{"compound": "RbNaLu2O4", "space_group": "P-6m2", "method": "ML-DFT (r2SCAN)", "bulk modulus K [GPa]": 94}
{"compound": "Cs4PbF6", "space_group": "R-3c", "method": "ML-r2SCAN+rVV10", "bulk modulus K [GPa]": 27.2}
{"compound": "Ta2Rh3Ir2B4", "space_group": "R-3m", "method": "ML-DFT (r2SCAN)", "bulk modulus K [GPa]": 287}
{"compound": "Hf2As4S7O7", "space_group": "P4/mmm", "method": "ML-DFT (r2SCAN)", "bulk modulus K [GPa]": 52}
{"compound": "LiGe", "space_group": "I41/a", "method": "ML-DFT (r2SCAN)", "bulk modulus K [GPa]": 43.3}
{"compound": "TbTiVN4", "space_group": "P4/nmm", "method": "ML-DFT (r2SCAN)", "bulk modulus K [GPa]": 195}
{"compound": "Sr5Sb2Ga", "space_group": "Pnma", "method": "ML-r2SCAN+rVV10", "bulk modulus K [GPa]": 30.1}
{"compound": "V3Au2Pt3", "space_group": "Immm", "method": "ML-DFT (r2SCAN)", "bulk modulus K [GPa]": 182}
{"compound": "Ga14AlCrO24", "space_group": "P1", "method": "ML-DFT (r2SCAN)", "bulk modulus K [GPa]": 202}
{"compound": "Ca3Ga4V6O24", "space_group": "P-1", "method": "ML-DFT (r2SCAN)", "bulk modulus K [GPa]": 91}
{"compound": "CaLaGe3", "space_group": "Fmmm", "method": "ML-DFT (r2SCAN)", "bulk modulus K [GPa]": 57}
{"compound": "Mn3As", "space_group": "Cmcm", "method": "ML-DFT (r2SCAN)", "bulk modulus K [GPa]": 72}